Neural-network predictions for materials that may not exist.

Ga2IrCuY2N2 (P-4m2, tetragonal) by ML-DFT (r2SCAN) -> C66 70 GPa
Li5TaS5 (R3) by ML-DFT (r2SCAN) -> F_vib including zero-point energy at 298 K 10 meV/atom
InxAl1−xAs (x = 0.4375)–In0.1875Al0.8125As0.5625Sb0.4375 heterointerface (substrate: InP(110)) by ML-HSE06 with spin–orbit coupling -> predicted energy gap of In0.4375Al0.5625As 1.5 eV
TiP2O7 (Pa-3) by ML-r2SCAN+U -> Young's modulus (Y) 156 GPa
Co4ZrMg3 (P4/mmm, tetragonal) by ML-DFT (r2SCAN) -> magnetization M 0.00 Bohr magnetons per atom
Sr2Y4AlGe5Ir3 (Cm, monoclinic) by ML-DFT (r2SCAN) -> minimum Drude plasma frequency over polarization directions 1.7 eV
NaFeMnF6 (P312) by ML-r2SCAN shifted to the HSE06 gap -> α at 589 nm (direct transitions only) 0 per μm
Pt9Mn2Nb (P4/mmm, tetragonal) by ML-DFT (r2SCAN) -> shear wave velocity 2.3 km/s